Estimates, from a fitted model

Columns: ML-estimated fundamental band gap [eV]; ML-estimated total thermal conductivity [W/(m K)]; ML-estimated Debye temperature [K]; ML-estimated static dielectric constant ε_s
Al₀.₉In₀.₁N 4.96, 18.9, 820, 9.7
Ag₁.₃₉Cu₁.₆₁PS₄ [Pmn2₁] 2.38, 0.60, 268, 9.3
Sn₀.₇Co₀.₃O₂ 2.03, 13.8, 506, 14.0
Sr₂PtZr₀.₀₅Hf₀.₉₅O₆ 2.60, 3.71, 409, 19.9
NbOP 1.05, 8.5, 516, 21.5
MgH₈C₃N₁.₇Cs₀.₃O₆ 4.51, 1.70, 351, 4.37
As₃BiSe₇Tl₄ 0.76, 0.410, 150, 67
Ag₇KSe₅Tl₂ 0.78, 0.219, 139, 19.5
Ba₂HgO₆W 3.13, 1.62, 268, 30.2
AgRb 1.94, 13.1, 116, 8.3
LiCdN 1.02, 9.2, 429, 16.9
Cd3Bi6Se10O 0.64, 0.62, 170, 97
NaGa3Se5 2.80, 1.41, 200, 9.5
NiO₅Sn₂ 2.83, 11.3, 492, 11.5
TbBiSe3 0.51, 0.72, 193, 46.2
ZrCd2GaAgSe6 1.68, 0.64, 188, 12.9
SnTe₃ 0.51, 3.62, 149, 30.9
Cu₂GeHg₃S₆ 1.19, 0.73, 217, 16.6
Ge₀.₃₂TePb₀.₆₈ 0.38, 1.02, 172, 234
AsFeO₉Se₃ 2.77, 2.35, 312, 10.0
Tl₀.₁Bi₁.₉Se₃ 0.49, 0.85, 172, 96
O₄P₂Zn 5.31, 2.57, 345, 7.0
Na3MnCrO8 [R3m] 1.51, 1.96, 355, 8.6
BrNbO₂Pr 1.02, 2.53, 295, 14.8